# Estimates from a network trained on simulations for materials that may not exist

SrAs3Zn2 in No. 191 by ML-r2SCAN meta-GGA => bulk modulus 58 GPa
Nb6Al3N2 in No. 162 by ML-r2SCAN meta-GGA => bulk modulus 186 GPa
Sc7NbN8 in No. 225 by ML-r2SCAN meta-GGA => bulk modulus 228 GPa
Li2TcBr6 in R-3 by ML-r²SCAN+rVV10 => bulk modulus 19 GPa
BaMgS2 in No. 63 by ML-r²SCAN+rVV10 => bulk modulus 49 GPa
CdCu14SnO24 in P63/m by ML-r2SCAN meta-GGA => bulk modulus 197 GPa
InGa3N4 in No. 36 by ML-r2SCAN meta-GGA => bulk modulus 180 GPa
Tl11InAs2Se2O2 in C2 by ML-r2SCAN meta-GGA => bulk modulus 19 GPa